F6 K1 Re1 in R-3, rhombohedral by ML-r2SCAN → conduction-band effective mass 20.7 m_e
C5H8AgBrN2 in C2/c, monoclinic by ML-r2SCAN+rVV10 → conduction-band effective mass 2.39 m_e
Hg1 Na2 S4 Si1 in I-42m, tetragonal by ML-r2SCAN, without spin-orbit coupling, over all directions → conduction-band effective mass 0.32 m_e
EuMnBe2F8 in C2/m by ML-r2SCAN → conduction-band effective mass 1.36 m_e
H2 Hg1 I2 Se1 in Cmc21, orthorhombic by ML-r2SCAN+rVV10 → conduction-band effective mass 0.39 m_e
Li1 Na1 O10 Ti2 V2 in Ibca, orthorhombic by ML-r2SCAN+U → conduction-band effective mass 2.29 m_e
CdGeI4 in C2/m by ML-r2SCAN+rVV10 → conduction-band effective mass 0.40 m_e
Pb2O3 in P21/c by ML-HSE06 with spin-orbit coupling where it matters, over all directions → conduction-band effective mass 1.22 m_e
Na4Mg3Cl10 in I4/mmm by ML-r2SCAN → conduction-band effective mass 0.44 m_e
Bi2 In1 O7 V1 in Imma, orthorhombic by ML-r2SCAN → conduction-band effective mass 1.83 m_e
V2Cl3F in C2/m by ML-r2SCAN+U → conduction-band effective mass 5.0 m_e
Cs4 O8 Sc1 Tl3 in R-3m, rhombohedral by ML-r2SCAN → conduction-band effective mass 0.37 m_e
CaEu(CO3)2 in R-3 by ML-r2SCAN → conduction-band effective mass 1.11 m_e
H6 N6 P2 in P-3, trigonal by ML-r2SCAN+rVV10 → conduction-band effective mass 1.33 m_e
Mg2Ti3Se8 in P213 by ML-r2SCAN → conduction-band effective mass 1.59 m_e
As1 Au1 Na1 S3 in C2/m, monoclinic by ML-r2SCAN+rVV10 → conduction-band effective mass 0.38 m_e